Learned estimates of DFT results for materials that may not exist (not calculations)

When SnNiF6 (R-3) is calculated with ML-r2SCAN+U and HSE06, the ε_inf is 2.25. When K4CdP2 (C2/m) is calculated with ML-HSE06, the ε_inf is 4.75. We ran ML-HSE06, on the structure from r2SCAN+U on Mn2SrO4 (Pmmn) and found that its optical dielectric constant ε_∞ calculated with HSE06 is 4.07. When Ti4Na2O9 (P-1) is calculated with ML-r2SCAN, the ε_inf is 4.16. We ran ML-r2SCAN on double perovskite LuSr2SbO6 (P2_1/c) and found that its ε_inf is 3.76. When SnIBr (Pnma) is calculated with ML-r2SCAN and r2SCAN+rVV10, the ε_inf is 6.41. We ran ML-r2SCAN and r2SCAN+rVV10 on CsMgCl3 (C2) and found that its ε_inf is 2.67. We ran ML-HSE06 on LaRh3O6 (C2/m) and found that its ε_inf is 5.50.